Note: every value here is a machine-learned estimate of the named method's result; none was calculated or measured. Some random noise has been added.

In the case of Ag(111) bonded to Ru-ended RuSi(111) (caesium chloride structure) with 1.0e15 F atoms per square centimetre in between (remark: not checked against measurements), the relaxed work of separation (cost per unit area of detaching the film, with the impurity on the more favourable face) from ML-estimated r2SCAN is 0.8 J/m2.
Turning to the NiAl(110)/Si-ended 312 MAX-type Ti3SiC2(0001) stack with 6.7e14 atoms/cm² of S between the layers (remark: not checked against measurements), the ML-estimated r2SCAN work of adhesion (energy per area to part the interface into relaxed surfaces, leaving the impurity where the energy is lower) amounts to 0.87 J/m².
For the relaxed work of separation (cost per unit area of detaching the film, with the impurity on the more favourable face) for an overlayer of Bi(0001) on rhombohedral oxyfluoride-type YOF(0001) with 1.1e15 atoms/cm² of B at the buried interface (remark: this method failed a lab check: a work of adhesion's change between two substrates), the ML-estimated r2SCAN+rVV10 value is about 0.14 J/m2.
For a film of Ir(001) on bixbyite-type Y2O3(110) with 13.9 atoms of O per square nanometre at the interface (remark: not checked against measurements), the work of separation after relaxation expected from ML-estimated r2SCAN is about 0.91 J/m2.
Note on the Ni(001)/SrO-ended cubic perovskite-type SrTiO3(001) boundary decorated with 9.2e14 atoms/cm² of B (remark: not checked against measurements): relaxed film-substrate work of separation with ML-estimated r2SCAN is 1.9 J/m2.
For the work of separation (relaxed separated slabs minus the joined interface, per unit area, with the impurity on its preferred side) of an interface holding N at 3/4 monolayer coverage between Al3Sc(111) and Al-ended V2AlC(0001) (211 MAX structure) (remark: this method has passed no lab check, and failed one on pairs that react), ML-estimated r2SCAN+rVV10 yields 2.0 J/m².
In this work, the interfacial work of separation (both surfaces relaxed, impurity retained by the one that binds it more strongly) for Ti(0001)/ZnF2(100) (rutile structure) with Mg at 0.80 monolayer coverage between film and substrate (remark: this method has passed no lab check, and failed one on pairs that react) at the ML-estimated r2SCAN+rVV10 level is 1.9 J/m².
For Cr(110)/N-ended ε-TaN-type TaN(11-21) with 5.7e14 atoms/cm² of Si between film and substrate (remark: this method has passed no lab check, and failed one on pairs that react), ML-estimated r2SCAN+rVV10 gives the relaxed film-substrate work of separation as 2.48 J/m².
The work of separation (relaxed separated slabs minus the joined interface, per unit area, with the impurity on its preferred side) for the Co(0001)/monoclinic tungsten trioxide-type WO3(001) interface with 5.5 C atoms per square nanometre (remark: not checked against measurements), according to ML-estimated r2SCAN, is 0.57 J/m².
The ML-estimated r2SCAN+rVV10 functional places the relaxed adhesion energy (work per area to split the interface, minimized over which surface keeps the impurity) for the In(101)-on-YAlO3(100) (orthorhombic perovskite structure) interface carrying O at 1.18 monolayer coverage (remark: this method failed a lab check: a work of adhesion's change between two substrates) at 1.7 J/m2.
Checked the ML-estimated r2SCAN work of separation for the interface between Ir(111) and CaWO4(001) (scheelite structure) containing 0.38 ML of Mg (remark: not checked against measurements) and got about 0.78 J/m2.
This section concerns the Cr(110)-on-rock salt-type KCl(110) interface carrying B at an areal density of 9.1 nm^-2 (remark: this method failed a lab check: a work of adhesion's change between two substrates), whose relaxed interfacial work of separation in ML-estimated r2SCAN+rVV10 is 0.46 J/m².
The separation energy per unit area (after relaxation, impurity kept on the side that minimizes the energy) for ruthenium diboride-type OsB2(110) coated with Ir(111), with 6.0 atoms of O per square nanometre at the boundary (remark: not checked against measurements), according to ML-estimated r2SCAN, is 1.4 J/m².
Density functional theory with ML-estimated r2SCAN+rVV10 puts the work of separation (relaxed separated slabs minus the joined interface, per unit area, with the impurity on its preferred side) for corundum-type Ga2O3(11-20) covered first with 2.6e14 C atoms per square centimetre and then with Rh(001) (remark: this method failed a lab check: a work of adhesion's change between two substrates) at 1.5 J/m2.
